ML estimates (not first-principles results):

* MgAmSi2O6 (space group C2/c): ML-r2SCAN electron effective mass m* 0.44 m_0
* CrH4ClO6·H2O (space group P-1): ML-r2SCAN+rVV10 electron effective mass m* 9.9 m_0